Formula & Symmetry & Theory & Electron band mass [m₀] \\
\hline
Pt$_4$Hf$_3$S$_{14}$ & R-3, no. 148 & ML-r2SCAN+rVV10 & 0.93 \\
BaHf$_2$ZnAg$_2$O$_9$ & P-1, no. 2 & ML-HSE06 with spin-orbit coupling where it matters & 2.08 \\
Ba2Tl2SiO7 & P-421m & ML-DFT-r2SCAN & 0.45 \\
C13H13N3O5 & P-1 & ML-r2SCAN+rVV10 & 8.3 \\
CsRbTh2Se4F2 & Pna21 & ML-r2SCAN+rVV10, without spin-orbit coupling, over all directions & 1.36 \\
C$_{10}$F$_9$Br$_3$O$_2$S$_2$ & Cm, no. 8 & ML-r2SCAN+rVV10 & 4.9 \\
Tl$_3$MgBr$_5$ & I4/mcm, no. 140 & ML-r2SCAN+U+rVV10 & 0.63 \\
C$_{14}$H$_{12}$FNS$_2$ & I4mm, no. 107 & ML-r2SCAN+rVV10 & 5.0 \\
Rb$_3$ScAsF$_9$ & P1, no. 1 & ML-DFT-r2SCAN & 6.0 \\
ordered K$_{1.5}$Rb$_{1.5}$AsS$_4$ & Pnma, no. 62 & ML-DFT-r2SCAN & 1.16 \\
Nd3MnInS7 & P6_3 & ML-DFT-r2SCAN & 3.2 \\
C$_{13}$H$_{24}$ClNO & P-1, no. 2 & ML-DFT-r2SCAN & 6.8 \\
Cs2NiInO4 & C2/m & ML-r2SCAN+U & 8.6 \\
C12H16N4O6S & P21 & ML-r2SCAN+rVV10 & 9.1 \\
CaZrCd$_3$PdSe$_4$S$_4$ & P-1, no. 2 & ML-r2SCAN+rVV10 & 0.50 \\
AlSnO(BiO$_3$) & Pnma, no. 62 & ML-HSE06 with spin-orbit coupling where it matters, over all directions & 0.53 \\